Machine-learning estimates for known or invented materials (not calculations)

compound  space group  method  maximum Drude plasma frequency [eV]
hexagonal NiRu₂Y₅  P6₃/mmc  ML-r²SCAN  2.66
orthorhombic Ir₂SrGe₂  Fddd  ML-r²SCAN  2.95
trigonal Rh₉La₃GeB₂  P3̄m1  ML-r²SCAN  3.13
CaAu3Pt2  C2/m  ML-r²SCAN  4.65